* triclinic Be3 Bi2 Cl21 Fr3 N2 (P-1): ML-r2SCAN+rVV10 static dielectric constant ε<sub>0</sub> 6.9
* monoclinic Ca1 Mn1 O2 (P2<sub>1</sub>/c): ML-r2SCAN+U and HSE06 static dielectric constant ε<sub>0</sub> 13.6
* triclinic Cd2 Cs2 Er2 S3 Te3 (P-1): ML-r2SCAN and r2SCAN+rVV10 static dielectric constant ε<sub>0</sub> 11.2
* monoclinic O12 Ru2 Y5 (C2/m): ML-r2SCAN and HSE06 static dielectric constant ε<sub>0</sub> 15.2
* monoclinic Ba1 Pd2 Se4 (P2<sub>1</sub>/m): ML-r2SCAN and r2SCAN+rVV10 static dielectric constant ε<sub>0</sub> 16.7
* Li5MnH8 (Cmmm): ML-r2SCAN meta-GGA static dielectric constant ε<sub>0</sub> 10.5
* monoclinic lanthanum orthoantimonate (LaSbO<sub>4</sub>) (P2<sub>1</sub>/c): ML-r2SCAN meta-GGA static dielectric constant ε<sub>0</sub> 16.1
* monoclinic As1 Bi1 Ca1 O6 Zn1 (P2<sub>1</sub>/c): ML-HSE06 hybrid DFT static dielectric constant ε<sub>0</sub> 13.9
* triclinic C<sub>10</sub>H<sub>12</sub>O<sub>14</sub>Ac<sub>2</sub> (P-1): ML-r2SCAN and r2SCAN+rVV10 static dielectric constant ε<sub>0</sub> 5.54
* YCuO2 (Ccc2): ML-r2SCAN meta-GGA static dielectric constant ε<sub>0</sub> 11.6
* monoclinic Cs8 Se3 Te1 (Pm): ML-r2SCAN and r2SCAN+rVV10 static dielectric constant ε<sub>0</sub> 7.5
* monoclinic Na1 S2 Tb1 (P2<sub>1</sub>/m): ML-r2SCAN and r2SCAN+rVV10 static dielectric constant ε<sub>0</sub> 13.1
* orthorhombic O6 Pb3 V1 (Cmc2<sub>1</sub>): ML-r2SCAN, with HSE06's ε∞ static dielectric constant ε<sub>0</sub> 22.4
* Ag2InAlTe4 (Pc): ML-r2SCAN and HSE06 static dielectric constant ε<sub>0</sub> 10.0
* monoclinic Cl1 K4 Np1 O10 S2 (P2/c): ML-r2SCAN0 static dielectric constant ε<sub>0</sub> 6.51
* orthorhombic Mg1 N2 Ti1 (Pnma): ML-r2SCAN meta-GGA static dielectric constant ε<sub>0</sub> 47.4
* Rb5Gd6U2O18 (R-3): ML-r2SCAN meta-GGA static dielectric constant ε<sub>0</sub> 13.5
* C9H20N2O4 (Cmc21): ML-r2SCAN meta-GGA static dielectric constant ε<sub>0</sub> 3.77
* cubic Ba1 Sn1 Te2 (Fm-3m): ML-r2SCANh static dielectric constant ε<sub>0</sub> 103
* monoclinic Nb2 O11 Sr1 V2 (Cm): ML-r2SCAN and HSE06 static dielectric constant ε<sub>0</sub> 30.5
* triclinic La3 S6 Sc1 (P1): ML-r2SCAN and r2SCAN+rVV10 static dielectric constant ε<sub>0</sub> 17.9
* rhombohedral H2 La2 Ni1 O7 (R32): ML-r2SCAN+U and HSE06 static dielectric constant ε<sub>0</sub> 15.1
* orthorhombic K2 Nd1 Pr1 Se4 (Pna2<sub>1</sub>): ML-r2SCAN and r2SCAN+rVV10 static dielectric constant ε<sub>0</sub> 12.7
* Li8CrO6 (P63cm): ML-HSE06 hybrid DFT static dielectric constant ε<sub>0</sub> 8.0